Output of a DFT surrogate for real and hypothetical materials (not calculations)

Crystal	Method	Remark	Result
a-Ge10Sb28Te41Se21 (at.%)	ML-r2SCAN+D3	a learned potential made the glass	estimated energy gap excluding band tails 1.1 eV
amorphous Si75Al25 oxynitride with 40% N	ML-r2SCAN	a learned potential made the glass	estimated band gap E_g including band-tail states 3.7 eV
amorphous Si76Sr18Ti6 oxide	ML-HSE06	a learned potential made the glass	estimated band gap E_g including band-tail states 4.7 eV
amorphous Ti62S35La3 oxynitride with 15% N	ML-HSE06	a learned potential made the glass	estimated band gap E_g including band-tail states 3.1 eV
amorphous Ge28Ga20Se37S15	ML-HSE06	a learned potential made the glass	estimated energy gap excluding band tails 2.1 eV
amorphous Sr53Si42Y5 oxynitride with 20% N	ML-HSE06	a learned potential made the glass	estimated band gap E_g including band-tail states 3.8 eV
a-Si0.51Al0.49O0.933N0.548	ML-HSE06	a learned potential made the glass	estimated band gap E_g including band-tail states 4.4 eV
a-Ge4As48Se40S8 (at.%)	ML-r2SCAN+D3	a learned potential made the glass	estimated energy gap excluding band tails 1.7 eV
a-As40Sb12Se48 (at.%)	ML-HSE06	a learned potential made the glass	estimated energy gap excluding band tails 2.0 eV
a-(SrO)0.69(Al2O3)0.17(TiO2)0.14	ML-r2SCAN	a learned potential made the glass	estimated band gap E_g including band-tail states 3.5 eV
amorphous Si51La27Sc22 oxynitride with 27% N	ML-r2SCAN	a learned potential made the glass	estimated band gap E_g including band-tail states 3.3 eV
a-Ge14Se86 (at.%)	ML-HSE06	a learned potential made the glass	estimated energy gap excluding band tails 2.3 eV
a-(SiO2)0.936(Al2O3)0.064	ML-HSE06	a learned potential made the glass	estimated band gap E_g including band-tail states 6.2 eV
a-Si6As18Te15Se61 (at.%)	ML-HSE06	a learned potential made the glass	estimated energy gap excluding band tails 2.0 eV
silicon scandium tantalum oxide glass (Sc/(Si+Sc+Ta) = 0.07, Ta/(Si+Sc+Ta) = 0.06)	ML-HSE06	a learned potential made the glass	estimated band gap E_g including band-tail states 5.8 eV
a-Si11As22Sb21Se46 (at.%)	ML-HSE06	a learned potential made the glass	estimated energy gap excluding band tails 2.0 eV
a-(Y2O3)0.364(Al2O3)0.289(SiO2)0.165(TiO2)0.182	ML-HSE06	a learned potential made the glass	estimated band gap E_g including band-tail states 4.8 eV
a-Si0.79Hf0.21O1.063N0.624	ML-r2SCAN	a learned potential made the glass	estimated band gap E_g including band-tail states 3.0 eV
a-(Al2O3)0.274(MgO)0.51(SiO2)0.217	ML-r2SCAN	a learned potential made the glass	estimated band gap E_g including band-tail states 3.9 eV
a-Ge12As4Sb28Te56 (at.%)	ML-r2SCAN+D3	a learned potential made the glass	estimated energy gap excluding band tails 1.0 eV
a-Al27Se73 (at.%)	ML-HSE06	a learned potential made the glass	estimated energy gap excluding band tails 2.3 eV
a-(SrO)0.434(Al2O3)0.205(SiO2)0.361	ML-HSE06	a learned potential made the glass	estimated band gap E_g including band-tail states 5.2 eV
amorphous Se79Al21 oxide	ML-r2SCAN	a learned potential made the glass	estimated band gap E_g including band-tail states 3.2 eV
a-Si14Sb42Te19S25 (at.%)	ML-HSE06	a learned potential made the glass	estimated energy gap excluding band tails 1.6 eV
a-La37Ge30Sb9Te24 (at.%)	ML-HSE06	a learned potential made the glass	estimated energy gap excluding band tails 2.2 eV
a-(MgO)0.561(Al2O3)0.274(SiO2)0.166	ML-HSE06	a learned potential made the glass	estimated band gap E_g including band-tail states 4.9 eV
a-(SiO2)0.593(Al2O3)0.235(SrO)0.173	ML-r2SCAN	a learned potential made the glass	estimated band gap E_g including band-tail states 4.4 eV
SiLaYOx glass (Si:La:Y = 48:28:24)	ML-r2SCAN	a learned potential made the glass	estimated band gap E_g including band-tail states 4.6 eV
a-Ga0.89La0.06Ta0.05O1.287N0.175	ML-r2SCAN	a learned potential made the glass	estimated band gap E_g including band-tail states 2.9 eV
a-Pt4Sb47Se49 (at.%)	ML-HSE06	a learned potential made the glass	estimated energy gap excluding band tails 1.6 eV
amorphous Ga21Si14Se65	ML-r2SCAN+D3	a learned potential made the glass	estimated energy gap excluding band tails 2.0 eV
a-Sb51Se29S20 (at.%)	ML-r2SCAN+D3	a learned potential made the glass	estimated energy gap excluding band tails 1.3 eV